Formula & Theory & Unrelaxed work of separation [J/m²] \\
\hline
Ni(100) contact to 1L-HfSe$_2$ & ML-r²SCAN+rVV10 & 1.34 \\
Td-WTe$_2$ contact to 1L-α-In$_2$Se$_3$ (octahedral In down) & ML-r²SCAN+rVV10 & 0.27 \\
Fe(110) contact to 1L-ZrS$_3$ & ML-r²SCAN+rVV10 & 3.64 \\
Ag(111) contact to 1L-ZrS$_3$ & ML-r²SCAN+rVV10 & 0.69 \\